However they are worded, all statements below give machine-learned estimates of the named method's results, not calculations or measurements. Some random noise has been added.

In ML-r2SCAN, the relaxed work of separation associated with the Cr(110)/Ta-ended TaN(0001) (tungsten carbide structure) boundary decorated with O impurities at 2.7e14 cm⁻² (remark: not checked against measurements) is 5.1 J/m2.
For the interface between Pd(111) and S-ended Ti2SC(0001) (211 MAX structure) containing Mg impurities at 1.6e14 cm⁻² (remark: not checked against measurements), the relaxed interfacial work of separation at the ML-r2SCAN level of theory is 1.32 J/m2.
With ML-r2SCAN, the work of adhesion (energy per area to part the interface into relaxed surfaces, leaving the impurity where the energy is lower) for the Ba(110)/TiC(110) (rock salt structure) interface with 7.6 S atoms per square nanometre (remark: not checked against measurements) is 0.5 J/m2.
Question: For Sn(100) on Mo2B(101) (CuAl2 structure) with 2.5 atoms/nm² of O trapped beneath the film (remark: this method has passed no lab check, and failed one on pairs that react), what is the work of separation (relaxed, with the impurity staying on whichever surface gives the lower energy) in ML-r2SCAN+rVV10? Answer: 2.3 J/m².
The relaxed separation work for Pd(001) on M′-fergusonite-type YTaO4(010) with 6.5 atoms of S per square nanometre between them (remark: not checked against measurements), according to ML-r2SCAN, is 0.05 J/m².
In the case of CuPd(110) on tugarinovite-type WO2(100) with N impurities at 3.6e14 cm⁻² where the two meet (remark: this method has passed no lab check, and failed one on pairs that react), the interfacial work of separation (both surfaces relaxed, impurity retained by the one that binds it more strongly) from ML-r2SCAN+rVV10 is 2.0 J/m2.
ML-r2SCAN | the Au(111)/Re-ended ReB2(0001) (rhenium diboride structure) stack with B at 3.9 atoms per nm² between the layers (remark: not checked against measurements) | interfacial work of separation (both surfaces relaxed, impurity retained by the one that binds it more strongly) | about 2.68 J/m2
Within the ML-r2SCAN approximation, the relaxed interfacial work of separation for rhombohedral oxyfluoride-type YOF(0001) covered first with B at a coverage of 1/3 ML and then with CuAu(101) (remark: not checked against measurements) takes the value about 0.3 J/m2.
For reference, the ML-r2SCAN+rVV10 relaxed separation work (lower of the values for leaving the impurity on the film or on the substrate) for Cd(0001) bonded to YTaO4(-111) (M′-fergusonite structure) with 6.5 B atoms per square nanometre in between (remark: this method failed a lab check: a work of adhesion's change between two substrates) is 0.8 J/m2.
